Within ML-r2SCAN+rVV10, bilayer TiVS4 (remark: this method failed a lab check) is found to have a work of separation W_sep of 0.34 J/m2.

Within ML-r2SCAN+rVV10 with HSE06 band edges, the single-layer antimonene/Pt(110) interface (remark: this method failed a lab check) is found to have an n-type Schottky barrier height of 1.0 eV.

Within ML-r2SCAN+U, CaAl2O4 (space group Pmmn) is found to have a hole effective mass of 2.2 m_0.

a-Sb19Se70Si11 was studied in an ML model of a learned potential, where its mass density (ρ) equals 4.4 g/cc.